Surrogate-model predictions

With ML-predicted r²SCAN+rVV10, we obtain for a film of tetragonal Nb$_5$Se$_4$(100) on cubic indium oxide (100) (remark: this method failed a lab check: work of separation) a work of separation W$_{sep}$ of 1.36 J m-2.
With ML-predicted r²SCAN+rVV10, we obtain for P63mc CdSe(10-10) on Fm-3m Li2Se(111) a work of separation W$_{sep}$ of 0.51 J m-2.
With ML-predicted r²SCAN+rVV10, we obtain for potassium(110) in contact with molybdenum dioxide (100) (tugarinovite type) (remark: this method has passed no lab check, and failed one on pairs that react) a work of separation W$_{sep}$ of 1.05 J m-2.
Calculations on a film of body-centered cubic niobium(110) on cubic zinc telluride (110) with ML-predicted r²SCAN+rVV10 (remark: this method failed a lab check: work of separation) yield a work of separation W$_{sep}$ of 1.93 J m-2.